Estimated by a model fitted to DFT

V3Sb (110) covered by Pd (110) | estimated r2SCAN+rVV10 | work of interfacial separation: 5.88 J/m2
TaN-terminated ε-TaN-structured TaN (11−21)/La (111) interface | estimated r2SCAN+rVV10 (remark: this method has passed no lab check, and failed one on pairs that react) | work of separation (WoS): 2.78 J/m2
Cu3Au (100) covered by TaNi3 (001) | estimated r2SCAN+rVV10 | work of interfacial separation: 3.8 J/m2
Ni2Si (101)/Rh (001) interface | estimated r2SCAN+rVV10 (remark: this method has passed no lab check, and failed one on pairs that react) | work of separation (WoS): 4.63 J/m2
ZnSnAs2 (110) covered by TmTl (110) | estimated r2SCAN+rVV10 (remark: this method failed a lab check: work of separation) | work of interfacial separation: 1.63 J/m2
VSi2 (0001)/Pb (111) interface | estimated r2SCAN+rVV10 (remark: this method has passed no lab check, and failed one on pairs that react) | work of separation (WoS): 1.42 J/m2
monoclinic MoO2 (100) covered by PtGe (011) | estimated r2SCAN+rVV10 | work of interfacial separation: 1.08 J/m2
Pm-3m SmRh(110) on Pnnm FeSe2(101) | estimated r2SCAN+rVV10 (remark: this method failed a lab check: work of separation) | work of interfacial separation: 2.13 J/m2
P21/c MoO2(10-1) on P-6m2 WN(0001) | estimated r2SCAN+rVV10 | work of interfacial separation: 4.2 J/m2
LaBi (100) covered by Cu15Si4 (100) | estimated r2SCAN+rVV10 | work of interfacial separation: 1.61 J/m2
R-3m Ti5Al2C3(0001) on Pnma GdGaO3(110) | estimated r2SCAN+rVV10 (remark: this method failed a lab check: work of separation) | work of interfacial separation: 3.27 J/m2
BAs (111)B covered by HfTe2 (0001) | estimated r2SCAN+rVV10 (remark: this method failed a lab check: work of separation) | work of interfacial separation: 0.33 J/m2